compound; symmetry; theory; Drude plasma frequency [eV]
SrNiZn; No. 187; ML-DFT (r2SCAN); 4.69
Nb6Co13RuPt3Se8; C2/m; ML-r2SCAN+rVV10; 1.52
La6In15Pd8Pt4; No. 69; ML-DFT (r2SCAN); 2.91
Zr3SnTe4Ir8; P-6m2; ML-DFT (r2SCAN); 3.05
Ti3Nb5Mo4IrAu2; No. 99; ML-DFT (r2SCAN); 3.87
Au7Al; No. 225; ML-DFT (r2SCAN); 6.99
Sb3Te2S2; No. 12; ML-r2SCAN+rVV10; 3.87
Co3Cu4; No. 166; ML-DFT (r2SCAN); 6.59
V6Cu3Sn3PtAu27; No. 123; ML-DFT (r2SCAN); 3.28
Sr2Nb3Cu3Ru4PtRh; No. 14; ML-DFT (r2SCAN); 2.79
CuSbTe; No. 1; ML-DFT (r2SCAN); 2.35
Ca3Th2UN6; No. 38; ML-DFT (r2SCAN); 1.63
Sc4GaC2Sb; No. 187; ML-DFT (r2SCAN); 4.57
Mn3AlZn13Fe3; No. 65; ML-DFT (r2SCAN); 3.50
RhNi4Pt7; No. 2; ML-DFT (r2SCAN); 4.64
La4Y3Sn6Rh13; No. 29; ML-DFT (r2SCAN); 2.32